| compound | symmetry | theory | shear modulus [GPa] |
|---|---|---|---|
| Zr4Cu2O | Fd-3m | ML-DFT-r2SCAN | 63 |
| orthorhombic AgCsI2 | Cmc2_1 | ML-r2SCAN+rVV10 | 5.5 |